Estimated by a model fitted to DFT

## 2H-WS2 (P63/mmc), Cl on S's site next to F on S's site
ML-hybrid DFT (HSE06) results
remark: shallow levels aren't counted
(2+/1+) thermodynamic transition level above the valence band edge: 0.26 eV

## diamond-cubic Ge (Fd-3m), N on Ge's site next to interstitial C
estimated hybrid DFT (HSE06) results
binding energy Eb for N_Ge[1-] + Cᵢ[0] ⇌ (N_Ge–Cᵢ)[1-] (positive means attraction): 2.57 eV

## ferroelectric orthorhombic hafnium oxide, W–Zr complex (W_Hf–Zr_Hf)
estimated hybrid DFT (HSE06) results
remark: shallow levels aren't counted
(0/1-) thermodynamic transition level above the valence band edge: 4.83 eV

## GaP (gallium phosphide), Mg–Ni complex (Mg_Ga–Niᵢ)
ML-hybrid DFT (HSE06) results
remark: shallow levels aren't counted
(0/1-) thermodynamic transition level above the valence band edge: 0.98 eV